Task: estimate the ML-r²SCAN result for V6MnK2 in P-62m.
Answer: luminous transmittance of a 10 nm thick film 25.0 %

Task: estimate the ML-r²SCAN result for Zn2Au8Mg in R-3c, rhombohedral.
Answer: luminous transmittance of a 10 nm thick film 39.8 %

Task: estimate the ML-r²SCAN result for Pd5AgP in P4/mmm, tetragonal.
Answer: luminous transmittance of a 10 nm thick film 26.1 %

Q: What does ML-r²SCAN give for Al2SbSe in R3m?
A: The luminous transmittance of a 10 nm thick film is 57.0 %.

Task: estimate the ML-r²SCAN result for InPd6La in P4/mmm, tetragonal.
Answer: luminous transmittance of a 10 nm thick film 19.7 %

Q: What does ML-r²SCAN give for Ag3Y3Ba2 in Immm, orthorhombic?
A: The luminous transmittance of a 10 nm thick film is 40.8 %.

Task: estimate the ML-r²SCAN result for Pt6Ni4Zn5V5 in C2/m, monoclinic.
Answer: luminous transmittance of a 10 nm thick film 13.4 %

Task: estimate the ML-r²SCAN result for W14VHf in Cmmm, orthorhombic.
Answer: luminous transmittance of a 10 nm thick film 18.8 %

Q: What does ML-r²SCAN give for Mg3Cu2Rb9 in Immm?
A: The luminous transmittance of a 10 nm thick film is 70.6 %.

Task: estimate the ML-r²SCAN result for Cu5NiMg6 in Immm, orthorhombic.
Answer: luminous transmittance of a 10 nm thick film 20.5 %

Task: estimate the ML-r2SCAN+rVV10 result for Sn3Mg3Ge2As in P6/mmm, hexagonal.
Answer: luminous transmittance of a 10 nm thick film 14.0 %

Q: What does ML-r²SCAN give for SnZnTi4N2 in P-6m2, hexagonal?
A: The luminous transmittance of a 10 nm thick film is 23.6 %.

Q: What does ML-r²SCAN give for Y2Cu2Ag3As3Pd9 in Cm?
A: The luminous transmittance of a 10 nm thick film is 28.3 %.

Q: What does ML-r²SCAN give for Co4YSi6 in I-42m, tetragonal?
A: The luminous transmittance of a 10 nm thick film is 23.2 %.

Task: estimate the ML-r²SCAN result for Ir2Ni7Ga8In3 in P3m1, trigonal.
Answer: luminous transmittance of a 10 nm thick film 29.7 %

Q: What does ML-r²SCAN give for Bi4FeIr in C2/c?
A: The luminous transmittance of a 10 nm thick film is 17.5 %.

Q: What does ML-r²SCAN give for BaFeCu6Rh3 in Cmmm?
A: The luminous transmittance of a 10 nm thick film is 21.5 %.

Task: estimate the ML-r²SCAN result for SnGa2Tb6Se3 in Pmmn, orthorhombic.
Answer: luminous transmittance of a 10 nm thick film 40.1 %

Task: estimate the ML-r²SCAN result for Ir5Sr in Pnma, orthorhombic.
Answer: luminous transmittance of a 10 nm thick film 15.0 %

Q: What does ML-r²SCAN give for Al2Cu4Sr3 in C2/m, monoclinic?
A: The luminous transmittance of a 10 nm thick film is 39.4 %.

Task: estimate the ML-r²SCAN result for Au3AgY2Ge4 in P-4m2, tetragonal.
Answer: luminous transmittance of a 10 nm thick film 21.4 %

Q: What does ML-r2SCAN+rVV10 give for Zr20Te15As3P2 in C2/m, monoclinic?
A: The luminous transmittance of a 10 nm thick film is 33.3 %.

Q: What does ML-r²SCAN give for PdNbZrHf in R3m, rhombohedral?
A: The luminous transmittance of a 10 nm thick film is 20.2 %.

Q: What does ML-r²SCAN give for InRu4Ti in F-43m, cubic?
A: The luminous transmittance of a 10 nm thick film is 10.2 %.

Task: estimate the ML-r²SCAN result for ZnPt4La2Si3 in Pmmm, orthorhombic.
Answer: luminous transmittance of a 10 nm thick film 36.6 %

Q: What does ML-r²SCAN give for Sn3Ca10P3 in P-62m, hexagonal?
A: The luminous transmittance of a 10 nm thick film is 35.9 %.

Q: What does ML-r²SCAN give for Zr6TaZn in Fmmm?
A: The luminous transmittance of a 10 nm thick film is 22.3 %.

Q: What does ML-r²SCAN give for MgAu3Al2 in P4/mmm?
A: The luminous transmittance of a 10 nm thick film is 16.6 %.

Q: What does ML-r²SCAN give for LuAu8Zn2 in C2/m?
A: The luminous transmittance of a 10 nm thick film is 24.6 %.

Q: What does ML-r²SCAN give for GaIrCoY2 in Imm2, orthorhombic?
A: The luminous transmittance of a 10 nm thick film is 28.2 %.

Task: estimate the ML-r²SCAN result for YGePb in Cmcm, orthorhombic.
Answer: luminous transmittance of a 10 nm thick film 25.7 %

Task: estimate the ML-r²SCAN result for La4Hf2Sc2Mo5N12 in Cmmm.
Answer: luminous transmittance of a 10 nm thick film 33.7 %